Output of a DFT surrogate for known or invented materials (not first-principles results):

When NbHg$_{3}$ (Pm$\bar{3}$m) is calculated with ML-r²SCAN, the bulk resistivity at room temperature is 33.9 micro-ohm cm.

When GdAlGa$_{3}$Au (P4/mmm) is calculated with ML-PBEsol, the bulk resistivity at room temperature is 25.5 micro-ohm cm.

When ErCoZn$_{2}$ (Cmcm) is calculated with ML-r²SCAN, the bulk resistivity at room temperature is 44.0 micro-ohm cm.

We ran ML-PBEsol on Zn$_{4}$Rh (I4/m) and found that its bulk resistivity at room temperature is 10.9 micro-ohm cm.

When CuAg$_{2}$Te$_{2}$Se (P$\bar{3}$m1) is calculated with ML-r²SCAN, the bulk resistivity at room temperature is 58 micro-ohm cm.

We ran ML-r²SCAN on Nb$_{3}$Al$_{3}$N (Fd$\bar{3}$m) and found that its bulk resistivity at room temperature is 84 micro-ohm cm.

We ran ML-PBEsol on Y15Al14BRhC22 (R-3m) and found that its bulk resistivity at room temperature is 68 micro-ohm cm.

We ran ML-PBEsol + SOC on V$_{2}$Ni$_{24}$Pb$_{9}$ (P321) and found that its bulk resistivity at room temperature is 73 micro-ohm cm.

We ran ML-r²SCAN on La$_{2}$Mn$_{2}$GaSn$_{4}$Au$_{4}$ (P4mm) and found that its bulk resistivity at room temperature is 41.4 micro-ohm cm.

We ran ML-r²SCAN on Ni$_{3}$SnGe$_{2}$ (P6/mmm) and found that its bulk resistivity at room temperature is 10.4 micro-ohm cm.

We ran ML-r²SCAN on Y$_{12}$InSnB$_{2}$C$_{2}$ (P$\bar{6}$m2) and found that its bulk resistivity at room temperature is 149 micro-ohm cm.

We ran ML-r²SCAN on PtSi$_{3}$ (P4/mbm) and found that its bulk resistivity at room temperature is 32.8 micro-ohm cm.

We ran ML-PBEsol + SOC on PdSbAu (P2$_{1}$3) and found that its bulk resistivity at room temperature is 26.2 micro-ohm cm.

We ran ML-r²SCAN on La$_{6}$Ag$_{5}$Zn (Immm) and found that its bulk resistivity at room temperature is 63 micro-ohm cm.

We ran ML-r²SCAN on V$_{5}$CoRu$_{6}$ (Pmm2) and found that its bulk resistivity at room temperature is 56 micro-ohm cm.

We ran ML-r²SCAN on CaPd$_{2}$Si$_{2}$ (I4/mmm) and found that its bulk resistivity at room temperature is 16.3 micro-ohm cm.